1L-ZrS₃/VN(100) | ML-r2SCAN+rVV10 | unrelaxed work of separation: 0.71 J/m²
1L-Bi₂Se₃/NiAl(110) | ML-r2SCAN+rVV10 | unrelaxed work of separation: 1.56 J/m²
1L-PtS₂/Hf(0001) | ML-r2SCAN+rVV10 | unrelaxed work of separation: 4.92 J/m²
1L-WS₂/VN(100) | ML-r2SCAN+rVV10 | unrelaxed work of separation: 0.57 J/m²
1L-GaTe/Cd(101̄0) | ML-r2SCAN+rVV10 | unrelaxed work of separation: 0.32 J/m²
1L-MoSSe (S side down)/Cu₃Au(111) | ML-r2SCAN+rVV10 | unrelaxed work of separation: 0.85 J/m²
1L-SnO/PdBi₂ | ML-r2SCAN+rVV10 | unrelaxed work of separation: 0.25 J/m²
1L-Bi₂Te₃/Ir(100) | ML-r2SCAN+rVV10 | unrelaxed work of separation: 2.86 J/m²
1L-PtTe₂/VS₂ | ML-r2SCAN+rVV10 | unrelaxed work of separation: 0.34 J/m²
1L-WSi₂N₄/Fe(110) | ML-r2SCAN+rVV10 | unrelaxed work of separation: 0.44 J/m²
1L-SnSe₂/Cd(0001) | ML-r2SCAN+rVV10 | unrelaxed work of separation: 0.67 J/m²
1L-GeS/Pt₃Sn(111) | ML-r2SCAN+rVV10 | unrelaxed work of separation: 1.75 J/m²
1L-SnSe/Tl(101̄0) | ML-r2SCAN+rVV10 | unrelaxed work of separation: 0.50 J/m²
1L-TiS₃/Pb(110) | ML-r2SCAN+rVV10 | unrelaxed work of separation: 0.50 J/m²
1L-SnSe₂/TiN(100) | ML-r2SCAN+rVV10 | unrelaxed work of separation: 1.16 J/m²
1L-MoSSe (S side down)/In(101) | ML-r2SCAN+rVV10 | unrelaxed work of separation: 0.49 J/m²
1L-MoSi₂N₄/Pd(100) | ML-r2SCAN+rVV10 | unrelaxed work of separation: 0.70 J/m²
1L-PdSe₂/ZrSiSe | ML-r2SCAN+rVV10 | unrelaxed work of separation: 0.27 J/m²
monolayer h-BN on Fe(110) | ML-r2SCAN+rVV10 | unrelaxed work of separation: 1.15 J/m²
1L-GaSe/HfSiS | ML-r2SCAN+rVV10 | unrelaxed work of separation: 0.27 J/m²
1L-WS₂/Y(101̄0) | ML-r2SCAN+rVV10 | unrelaxed work of separation: 1.78 J/m²
1L-InSe/Ag(100) | ML-r2SCAN+rVV10 | unrelaxed work of separation: 0.60 J/m²
monolayer GeSe on Sb(0001) | ML-r2SCAN+rVV10 | unrelaxed work of separation: 0.36 J/m²
1L-antimonene/NiSi₂(111) | ML-r2SCAN+rVV10 | unrelaxed work of separation: 0.79 J/m²